Crystal	Space group	Functional	Result
C24H18CuN2Au8	P-1	ML-r²SCAN+rVV10	effective mass of a hole (m*h) 3.20 mₑ
S-FAP (Sr5(PO4)3F)	I4/mmm	ML-DFT (r2SCAN)	effective mass of a hole (m*h) 6.0 mₑ
BiSnF5	C2/c	ML-DFT (r2SCAN)	effective mass of a hole (m*h) 2.03 mₑ
SrCaTe2	R-3m	ML-r²SCAN, averaged at 300 K, over all directions	average hole effective mass 0.59 mₑ